These calculated values have been blurred a little, so none is exact

Crystal, Space group, System, Functional, Remark, Result
rhombohedral lanthanum aluminium oxide, R-3c, N_O-V_La associate, approximate HSE06, -, binding energy (positive if they attract) (N_O(+3) + v_La(0) → N_O–v_La(+3)) 4.37 eV
HfO2 (hafnium(IV) oxide), Pca21, La_Hf-Y_Hf associate, approximate HSE06, -, binding energy (positive if they attract) (Fermi level at mid-gap) 0.1 eV
beta-Ga2O3, C2/m, Mg on Ga's site next to Zn on Ga's site, approximate HSE06, -, binding energy (positive if they attract) (Mg_Ga(-1) + Zn_Ga(0) → Mg_Ga–Zn_Ga(-1)) 0.35 eV
alpha-aluminum(III) oxide, R-3c, C_Al-C_Al associate, approximate HSE06, -, binding energy (positive if they attract) (C_Al(-1) + C_Al(-1) → C_Al–C_Al(-2)) 4.73 eV
4H-carborundum, -, S_C-C_i associate, approximate HSE06, S_C–C_i(+3) is lower with its parts further apart; the host may rearrange around S_C–C_i(+3), binding energy (positive if they attract) (Fermi level at the valence band's top) -2.89 eV
diamond cubic elemental silicon, Fd-3m, Al_Si-C_Si associate, approximate HSE06, -, binding energy (positive if they attract) (Al_Si(-1) + C_Si(0) → Al_Si–C_Si(-1)) 1 eV
HfZrO4 (hafnium zirconate), Pc, "Sc_Hf-Ta_Hf associate, long-range-ordered alloy", approximate HSE06, -, binding energy (positive if they attract) (between neutral defects) 4.28 eV
wurtzite gallium mononitride, -, Be_Ga-Zn_Ga associate, approximate HSE06, -, binding energy (positive if they attract) (between neutral defects) 0.83 eV
alpha-quartz silicon(IV) oxide, P3221, Ge_Si-O_i associate, approximate HSE06, -, binding energy (positive if they attract) (Ge_Si(0) + O_i(+1) → Ge_Si–O_i(+1)) -0.32 eV
bixbyite scandium sesquioxide, -, Si_Sc-V_Sc associate, approximate HSE06, the host may rearrange around Si_Sc–v_Sc(+3); the host may rearrange around v_Sc(+2); a lower state of v_Sc(+2) may be missing, binding energy (positive if they attract) (Si_Sc(+1) + v_Sc(+2) → Si_Sc–v_Sc(+3)) 0.65 eV
zinc-blende ZnSe, -, Li_Zn-V_Zn associate, approximate HSE06, Li_Zn–v_Zn can rearrange into a lower defect, binding energy (positive if they attract) (Li_Zn(-1) + v_Zn(-1) → Li_Zn–v_Zn(-2)) -0.35 eV
2H-WSe2, P63/mmc, O on Se's site next to interstitial H, approximate HSE06, -, binding energy (positive if they attract) (O_Se(0) + H_i(0) → O_Se–H_i(0)) 0.33 eV